A fitted model's guesses for possibly hypothetical materials (not calculations):

amorphous MgO-doped P2O5 (11.3 mol% MgO) was studied in ML-r2SCAN+rVV10 (remark: a learned potential made the glass), where its formation energy E_f equals -2.26 eV/atom.
a film of cubic Cu3TaSe4 (110) on zircon-type CaCrO4 (100) was studied in ML-r2SCAN+rVV10 with HSE06 band edges, where its valence band offset (Cu3TaSe4 relative to CaCrO4) equals 2.96 eV.
Within ML-r2SCAN+rVV10, FrLi3Te8Cl12 in Pm is found to have a ΔEf of -1.05 eV/atom.
Within ML-r2SCAN, CsAu(N3)4 in C2/c is found to have an incompressibility of 12.6 GPa.
A nitrogen vacancy (VN) in YMgIn3SnN6 in P21 was studied in ML-DD-RSH-CAM (remark: further charges may be stable), where its (+1/0) level relative to the valence band maximum equals 1.94 eV.
Within ML-r2SCAN, Ti2Pd3Pt in Cmmm is found to have a ΔEf of -0.68 eV/atom.
Within ML-r2SCAN, amorphous Si0.93Bi0.04Al0.03O1.5N0.31 (remark: a learned potential made the glass) is found to have an εs of 5.00.
Within ML-r2SCAN with HSE06 band edges, YRh2 on Si(110), with segregated As (remark: this method failed a lab check) is found to have an n-type barrier height of 0.45 eV.